Machine-learning estimates, not calculations

cubic Sr3SnO(110) on tetragonal Nb5Te4(100) | surrogate r2SCAN+rVV10 | interfacial work of separation: 0.49 J/m²
tetragonal TaAs(101) on rhombohedral RbLuS2(0001) | surrogate r2SCAN+rVV10 (remark: this method failed a lab check: work of separation) | interfacial work of separation: 0.48 J/m²
cubic VIr3(100) on orthorhombic Cu3Al(021) | surrogate r2SCAN+rVV10 | interfacial work of separation: 4.4 J/m²
cubic HoRh(111) on cubic Fe4N(111) | surrogate r2SCAN+rVV10 | interfacial work of separation: 3.6 J/m²
tetragonal WSi2(110) on cubic CoS2(100) | surrogate r2SCAN+rVV10 | interfacial work of separation: 2.1 J/m²
rhombohedral As(0001) on hexagonal MgB2(10-11) | surrogate r2SCAN+rVV10 | interfacial work of separation: 0.99 J/m²
Fm-3m Rh(100) on Cmcm ZrSi2(021) | surrogate r2SCAN+rVV10 | interfacial work of separation: 4.99 J/m²
cubic Au(100) on hexagonal NbB2(10-11) | surrogate r2SCAN+rVV10 | interfacial work of separation: 2.63 J/m²
W(100) [Im-3m] on tetragonal Pd4S(001) | surrogate r2SCAN+rVV10 | interfacial work of separation: 5.49 J/m²
tetragonal CuAlTe2(110) on orthorhombic NaAlF4(010) | surrogate r2SCAN+rVV10 | interfacial work of separation: 0.16 J/m²
K(110) deposited on Ru-terminated RuSi(111) | surrogate r2SCAN+rVV10 (remark: this method has passed no lab check, and failed one on pairs that react) | interfacial work of separation: 1.16 J/m²
cubic Fe3Si(100) on cubic ZrW2(100) | surrogate r2SCAN+rVV10 | interfacial work of separation: 5.45 J/m²
cubic Mo(110) on cubic GeTe(110) | surrogate r2SCAN+rVV10 (remark: this method failed a lab check: work of separation) | interfacial work of separation: 2.53 J/m²
tetragonal MgTa2O6(101) on monoclinic ScTaO4(010) | surrogate r2SCAN+rVV10 | interfacial work of separation: 1.31 J/m²
hexagonal YCu5(0001) on hexagonal K3As(0001) | surrogate r2SCAN+rVV10 (remark: this method failed a lab check: work of separation) | interfacial work of separation: 0.74 J/m²
cubic GaAs(110) on orthorhombic Cs2Se3(010) | surrogate r2SCAN+rVV10 | interfacial work of separation: 0.25 J/m²
cubic Co2MnGe(110) on rhombohedral Mo3Te4(01-12) | surrogate r2SCAN+rVV10 | interfacial work of separation: 1.62 J/m²
Ca(111) deposited on SnO2(110) | surrogate r2SCAN+rVV10 (remark: this method failed a lab check: a work of adhesion's change between two substrates) | interfacial work of separation: 3.24 J/m²
P63/mmc MoTe2(0001) on I41/a ZrGeO4(112) | surrogate r2SCAN+rVV10 | interfacial work of separation: 0.48 J/m²
Y(0001) deposited on VSi-terminated V3Si(001) | surrogate r2SCAN+rVV10 (remark: this method has passed no lab check, and failed one on pairs that react) | interfacial work of separation: 3.31 J/m²
Cmcm Y3Ge4(001) on P6/mmm AlB2(0001) | surrogate r2SCAN+rVV10 | interfacial work of separation: 2.34 J/m²
rhombohedral NaYS2(0001) on orthorhombic CaSO4(100) | surrogate r2SCAN+rVV10 | interfacial work of separation: 0.37 J/m²
Ti(0001) on B-ended TiB2(0001) (aluminium diboride structure) | surrogate r2SCAN+rVV10 (remark: this method has passed no lab check, and failed one on pairs that react) | interfacial work of separation: 8.33 J/m²
monoclinic Pd7Se2(10-1) on tetragonal Zr3Ge(100) | surrogate r2SCAN+rVV10 | interfacial work of separation: 4.33 J/m²